Properties predicted by machine learning:

MgBiO(CO3)F in Pcca, No. 54
functional: ML-HSE
estimated VBM–CBM gap: 4.57 eV

ZnSn2S in R3m, No. 160
functional: ML-HSE
estimated VBM–CBM gap: 0.00 eV

germanium ditelluride in Fdd2, No. 43
functional: ML-HSE
estimated VBM–CBM gap: 1.36 eV

LiPrSe2 in R-3m, No. 166
functional: ML-GW (G0W0 from HSE06)
remark: 4f levels left out
estimated VBM–CBM gap: 2.86 eV